{"formula": "amorphous gallium-barium-antimony (64 at.% Ga, 11 at.% Ba and 25 at.% Sb)", "xc": "ML-r2SCAN with HSE06's shift", "remark": "a learned potential made the glass; this method failed a lab check", "predicted Tauc gap [eV]": 0.8}
{"formula": "KRbHo3TeS6", "sg": "P21/m", "case": "Ca on Rb's site", "xc": "ML-HSE06 hybrid DFT", "remark": "further charges may be stable; 4f levels left out", "transition level above valence band (+1/0) [eV]": 1.1}
{"formula": "amorphous titanium-iron-zirconium-silicon (49 at.% Ti, 17 at.% Fe, 14 at.% Zr and 20 at.% Si)", "xc": "ML-r2SCAN meta-GGA", "remark": "a learned potential made the glass", "formation energy [eV/atom]": -0.3}
{"formula": "Zn₄S₃Cl₂", "sg": "Pmn2₁", "xc": "ML-r2SCAN+rVV10", "mean electron effective mass [m_e]": 0.3}